Estimates from a network trained on simulations for real and hypothetical materials (not calculations).

ML-r²SCAN run on LaTi₇N₈ (space group Fm-3m) finished: density of electronic states at εF = 0.431 per eV per atom
ML-r²SCAN run on V5Mn (space group C2/m) finished: density of electronic states at εF = 1.07 per eV per atom
ML-r²SCAN run on LaLi₆Zn₄ (space group P-6m2) finished: density of electronic states at εF = 0.450 per eV per atom
ML-r²SCAN run on Nd₂Sc₂Nb₂Zn₂InGe (space group Cm) finished: density of electronic states at εF = 0.672 per eV per atom